Machine-learning estimates for materials that may not exist:

Q: What does ML-r²SCAN+rVV10 give for hexagonal MoTe2(0001) grown on ZnGa2Te4(100) (remark: this method failed a lab check)?
A: The work of interfacial separation is 0.1 J m-2.

Task: estimate the ML-r²SCAN+rVV10 result for nickel dissolved at low concentration in bismuth (space group R-3m, no. 166).
Answer: solution enthalpy referenced to the pure solute element 1.8 eV

Task: estimate the ML-GGA-PBEsol result for a Tb2AuSb4(101) slab (space group P-4m2, no. 115).
Answer: surface energy σ 0.8 J m-2

Q: What does ML-r²SCAN, from the Fermi surface give for Ca4Bi2N (space group I4/mmm, no. 139)?
A: The mean free-carrier plasma frequency ωpl is 2.5 eV.

Task: estimate the ML-r²SCAN with HSE06's shift result for non-crystalline AsPTeSe (atomic ratio As:P:Te:Se = 36:15:29:20) (remark: a learned potential made the glass; this method failed a lab check).
Answer: estimated band gap energy by the Tauc method 0.9 eV

Task: estimate the ML-r²SCAN+rVV10 with HSE06 band edges result for the CaSe(100)/GaP(100) interface.
Answer: VBO (CaSe − GaP) -0.9 eV

Task: estimate the ML-r2SCAN meta-GGA result for non-crystalline ZrMoCuN (atomic ratio Zr:Mo:Cu:N = 46:36:6:12) (remark: a learned potential made the glass; the modulus is about 15% above a fully relaxed glass's).
Answer: elastic modulus 116 GPa

Q: What does ML-r2SCAN meta-GGA give for Cu2TiSn (space group P63/mmc, no. 194)?
A: The enthalpy of formation is -0.1 eV/atom.

Q: What does ML-r²SCAN+rVV10 with HSE06 band edges give for the 1L ZrS3/NiSi2(111) interface (remark: this method failed a lab check)?
A: The Schottky barrier Φn is 0.1 eV.

Task: estimate the ML-r2SCAN meta-GGA result for a NaGa7Fe11Co(911) slab (space group Cccm, no. 66).
Answer: work function φ 4.1 eV

Task: estimate the ML-r²SCAN+rVV10 result for bilayer AuI (remark: this method failed a lab check).
Answer: interlayer separation energy 0.26 J m-2

Q: What does ML-r²SCAN+rVV10 give for Y4GeS3 (space group Cmmm)?
A: The K0 is 90 GPa.

Task: estimate the ML-r²SCAN+U result for the neutral point defect v_Nb in Nb7O13 (space group P-1, no. 2) (under niobium-rich conditions).
Answer: defect formation enthalpy ΔHf 2.2 eV

Q: What does ML-r2SCAN meta-GGA give for Tm3Mg4Al2B2Pt3 (space group Cmmm, no. 65)?
A: The ħω_p is 3.5 eV.

Q: What does ML-r²SCAN with hybrid band edges give for amorphous La0.5Si0.5O1.5N0.17 on 4H-SiC (remark: a learned potential made the glass; this method failed a lab check)?
A: The CBO (La0.5Si0.5O1.5N0.17 − 4H-SiC) is 1.6 eV.

Q: What does ML-r²SCAN+rVV10 with HSE06 band edges give for R-3 SbI3(0001) on I4/m Ba2CaWO6(001)?
A: The VBO (SbI3 − Ba2CaWO6) is 0.4 eV.